formula  space group  case  method  remark  formation energy in the +1 charge state with the Fermi level at the valence band maximum [eV]
Al1 S7 Sm3 Zn1  P6_3, no. 173  interstitial hydrogen (H_i), under the most favorable growth conditions for the defect  ML-r2SCAN with HSE06 band edges  further charges may be stable  0.01
CdGa2Ge2O8  Pc  Cd vacancy, in the growth that favours it most  ML-r2SCAN with HSE06 band edges  further charges may be stable  4.15
AgAlSe2  I-42d  Al on Se's site, in the growth that favours it most  ML-r2SCAN+rVV10 with HSE06 band edges  further charges may be stable  3.44
Zr<sub>3</sub>MoSi<sub>4</sub>O<sub>16</sub>  Pmm2  interstitial H, Δμ at the growth limit of lowest defect ΔH<sub>f</sub>  ML-r2SCAN with HSE06 band edges  further charges may be stable  -0.83
CaAgSbTe<sub>3</sub>  P2<sub>1</sub>/m  Hg substituting for Ag, Δμ at the growth limit of lowest defect ΔH<sub>f</sub>  ML-r2SCAN+rVV10 with HSE06 band edges  further charges may be stable  -0.10
Sr<sub>2</sub>SiO<sub>4</sub>  P2<sub>1</sub>/c  interstitial H, Δμ at the growth limit of lowest defect ΔH<sub>f</sub>  ML-r2SCAN with HSE06 band edges  further charges may be stable  -1.97
K<sub>5</sub>Y<sub>2</sub>Si<sub>4</sub>O<sub>13</sub>F  P2<sub>1</sub>/m  I substituting for O, Δμ at the growth limit of lowest defect ΔH<sub>f</sub>  ML-r2SCAN with HSE06 band edges  further charges may be stable  -0.84
La<sub>4</sub>N<sub>2</sub>Se<sub>3</sub>  C2/c  Cl substituting for Se, Δμ at the growth limit of lowest defect ΔH<sub>f</sub>  ML-r2SCAN+rVV10 with HSE06 band edges  further charges may be stable  -2.20
BaSi2O2N2  Pbcn  As on Si's site, in the growth that favours it most  ML-r2SCAN with HSE06 band edges  further charges may be stable  -0.29
Be2P2O7  Pnma  O vacancy, in the growth that favours it most  ML-r2SCAN with HSE06 band edges  further charges may be stable  -1.03
MgAl<sub>2</sub>GeN<sub>4</sub>  I-42m  Gd substituting for Mg, Δμ at the growth limit of lowest defect ΔH<sub>f</sub>  ML-r2SCAN with HSE06 band edges  further charges may be stable  -0.93
AgAl<sub>3</sub>As<sub>2</sub>Se<sub>2</sub>  P-4m2  interstitial H, Δμ at the growth limit of lowest defect ΔH<sub>f</sub>  ML-r2SCAN with HSE06 band edges  further charges may be stable  0.87
Cu2CdGeTe4  I-42m  Mg on Cu's site, in the growth that favours it most  ML-r2SCAN+rVV10 with HSE06 band edges  further charges may be stable  0.23
AlSb  P6<sub>3</sub>mc  interstitial H, Δμ at the growth limit of lowest defect ΔH<sub>f</sub>  ML-r2SCAN+rVV10 with HSE06 band edges  further charges may be stable  1.52
ordered Zn<sub>0.5</sub>Cd<sub>0.5</sub>Te  P3m1  Te self-interstitial, Δμ at the growth limit of lowest defect ΔH<sub>f</sub>  ML-r2SCAN+rVV10 with HSE06 band edges  further charges may be stable  1.50
Ni<sub>2</sub>Bi<sub>2</sub>O<sub>5</sub>  P2<sub>1</sub>/c  Bi vacancy, Δμ at the growth limit of lowest defect ΔH<sub>f</sub>  ML-r2SCAN with HSE06 band edges  further charges may be stable  2.68
Ag<sub>2</sub>Ga<sub>2</sub>PoS<sub>3</sub>  C2  Si substituting for Ga, Δμ at the growth limit of lowest defect ΔH<sub>f</sub>  ML-r2SCAN with HSE06 band edges  further charges may be stable  -0.18
Cu2MgSiTe3S  Cm  I on S's site, in the growth that favours it most  ML-r2SCAN+rVV10 with HSE06 band edges  further charges may be stable  0.89
CuSiO<sub>3</sub>  R3c  vanadium substituting for Cu, Δμ at the growth limit of lowest defect ΔH<sub>f</sub>  ML-r2SCAN with HSE06 band edges  further charges may be stable  -0.41
Mn<sub>2</sub>P<sub>2</sub>S<sub>6</sub>  C2/m  P vacancy, Δμ at the growth limit of lowest defect ΔH<sub>f</sub>  ML-r2SCAN+rVV10 with HSE06 band edges  further charges may be stable  0.84
Ca<sub>3</sub>In<sub>2</sub>P<sub>4</sub>  Pnnm  P self-interstitial, Δμ at the growth limit of lowest defect ΔH<sub>f</sub>  ML-r2SCAN+rVV10 with HSE06 band edges  further charges may be stable  1.15
TlBiS<sub>3</sub>  Pnma  S-on-Bi antisite defect, Δμ at the growth limit of lowest defect ΔH<sub>f</sub>  ML-r2SCAN+rVV10 with HSE06 band edges  further charges may be stable  0.23
Cu<sub>2</sub>HgGeSeS<sub>3</sub>  Cm  Pm substituting for Hg, Δμ at the growth limit of lowest defect ΔH<sub>f</sub>  ML-r2SCAN with HSE06 band edges  further charges may be stable  0.76
InGa<sub>2</sub>Sb<sub>3</sub>  Cc  Sb vacancy, Δμ at the growth limit of lowest defect ΔH<sub>f</sub>  ML-r2SCAN+rVV10 with HSE06 band edges  further charges may be stable  2.10